ML-r2SCAN gives Zr8Ag (I4/mmm, no. 139) a plasma frequency ωp of 3.35 eV.

ML-r²SCAN with HSE06's shift predicts that amorphous Hf51W46Mo3 oxide (remark: a learned potential made the glass; this method failed a lab check) has a predicted Tauc bandgap Eg of 4.15 eV.